# Neural-network predictions for known or invented materials

Ba2CaP2S6 in Cmcm; ML-DFT-HSE06; electronic contribution to the dielectric constant: 4.69
Be2ZnCrN4 in I-42m; ML-DFT-r2SCAN; electronic contribution to the dielectric constant: 7.79
Zr12Si4Sn3Ru3O42 in P-1; ML-PBEsol+U; electronic contribution to the dielectric constant: 5.61
SrAl4O7 in P1; ML-DFT-r2SCAN; clamped-ion permittivity ε_∞ computed with the r2SCAN functional: 2.65